Crystal & Space group & Theory & Estimated band gap [eV] \\
\hline
triclinic C₁₄H₁₃BrO₃ & P-1 & ML-DFT (r2SCAN) & 3.07 \\